Machine-learning estimates, not calculations

At the ML-estimated r2SCAN+rVV10 level, a P63/mmc MnSb (10-10)/P21/c As2S3 (010) stack (remark: this method failed a lab check: work of separation) shows an ideal work of separation of 0.85 J m-2. According to ML-estimated r2SCAN+rVV10, a Fm-3m Rh (111)/Pm-3m SmRh (111) stack has an ideal work of separation of 3.84 J m-2. According to ML-estimated r2SCAN+rVV10, a F-43m GaAs (110)/P4/nmm SnO (001) stack has an ideal work of separation of 0.43 J m-2. According to ML-estimated r2SCAN+rVV10, a Fm-3m TiC (100)/Fm-3m InTe (110) stack has an ideal work of separation of 0.74 J m-2. At the ML-estimated r2SCAN+rVV10 level, a P63/mmc WSe2 (0001)/R-3m Ba3P2O8 (0001) stack shows an ideal work of separation of 0.32 J m-2. At the ML-estimated r2SCAN+rVV10 level, a Pm-3m AuZn (100)/Fm-3m MnS (100) stack (remark: this method failed a lab check: work of separation) shows an ideal work of separation of 1.12 J m-2. At the ML-estimated r2SCAN+rVV10 level, P6222 NbGe2(0001) on Pm-3m PdCu3(100) shows an ideal work of separation of 3.29 J m-2. According to ML-estimated r2SCAN+rVV10, P-4m2 InGaAs2(100) [zincblende (110)] on I-42m Cu2CdSiTe4(001) has an ideal work of separation of 0.51 J m-2.